Machine-learning estimates, not calculations

ML-predicted r²SCAN+rVV10 run on P42/mnm V8N(100)/I41/amd Sn(100) stack finished: interfacial work of separation = 3.19 J/m²